These calculated values have been blurred a little, so none is exact

We ran approximate HSE06 on Ti on Hf's site next to interstitial O in HfO2 (space group Pca21) and found that its binding energy (positive if they attract) (Ti_Hf(-1) + O_i(-2) → Ti_Hf–O_i(-3)) is -0.11 eV.

When As_int, q = +1 in Ge (diamond-cubic) is calculated with approximate r2SCAN, the migration barrier (in all three dimensions) is 0.52 eV.